formula; symmetry; theory; estimated band gap [eV]
SrSiV2O8; I-4m2, tetragonal; ML-HSE06; 4.24